Properties predicted by machine learning for real and hypothetical materials

ML-HSE06 hybrid DFT gives monoclinic BaNdAlGeO$_6$ in No. 15 (remark: 4f levels left out) an estimated VBM–CBM gap of 5.10 eV.